These calculated values have been blurred a little, so none is exact

1. monoclinic hafnium oxide, calcium–tin defect pair (CaHf–SnHf): approximate HSE06 (remark: some electrons of Ca_Hf–Sn_Hf(-4) may be the host's own) (-2/-4) level relative to the valence band maximum 5.26 eV
2. beta-silicon nitride (P6₃/m), carbon–phosphorus defect pair (CSi–PSi): approximate HSE06 (+1/0) level relative to the valence band maximum 3.34 eV
3. HfSiO4 (I41/amd), F on O's site next to Ti on Hf's site: approximate HSE06 (-1/-3) level relative to the valence band maximum 6.57 eV
4. HZO (Pc), magnesium dopant on a hafnium site (MgHf), ordered alloy: approximate HSE06 (remark: the host may rearrange around Mg_Hf(+1); a lower state of Mg_Hf(+1) may be missing; the host may rearrange around Mg_Hf(0)) (+1/0) level relative to the valence band maximum 0.56 eV
5. 2H-molybdenum disulfide (P6₃/mmc), tungsten–vacancy defect pair (WMo–VMo): approximate HSE06 (-1/-2) level relative to the valence band maximum 0.52 eV
6. 2H-tungsten diselenide (P6₃/mmc), chlorine–hydrogen defect pair (Cl_Se–Hᵢ): approximate HSE06 (+2/+1) level relative to the valence band maximum 0.29 eV
7. zinc blende ZnSe, vacancy–hydrogen defect pair (V_Se–Hᵢ): approximate HSE06 (+1/-1) level relative to the valence band maximum 2.42 eV
8. alpha-gallium nitride, boron–iron defect pair (BGa–FeGa): approximate HSE06 (+1/0) level relative to the valence band maximum -0.22 eV
9. diamond (carbon), boron–oxygen defect pair (BC–OC): approximate HSE06 acceptor ionization energy (0/-1) 3.51 eV
10. InGaZnO4 (P2/m), Ga on Zn's site next to N on O's site, an ordered alloy: approximate HSE06 (remark: Ga_Zn–N_O(+4) may not be converged) (+4/+1) level relative to the valence band maximum 0.64 eV
11. monoclinic zirconia, germanium–vacancy defect pair (GeZr–VO): approximate HSE06 acceptor ionization energy (0/-1) 3.65 eV
12. α-alumina, carbon–titanium defect pair (CAl–TiAl): approximate HSE06 (remark: C_Al–Ti_Al(-3) has rearranged away from the named sites; C_Al–Ti_Al(-4) has rearranged away from the named sites; the host may rearrange around C_Al–Ti_Al(-4)) (-3/-4) level relative to the valence band maximum 6.16 eV
13. alpha-quartz SiO2 (P3221), C on Si's site next to a vacancy of O: approximate HSE06 (remark: C_Si–v_O(+2) may not be converged; C_Si–v_O(0) may not be converged; C_Si–v_O(0) has rearranged away from the named sites) (+2/0) level relative to the valence band maximum 3.69 eV
14. magnesium oxide (Fm3̄m), boron–sodium defect pair (BMg–NaMg): approximate HSE06 (-1/-2) level relative to the valence band maximum 6.39 eV
15. β-Ga2O3 (C2/m), Al on Ga's site next to Li on Ga's site: approximate HSE06 (-1/-2) level relative to the valence band maximum 1.2 eV
16. diamond cubic silicon (Fd3̄m), indium–nickel defect pair (In_Si–Niᵢ): approximate HSE06 acceptor ionization energy (0/-1) 0.72 eV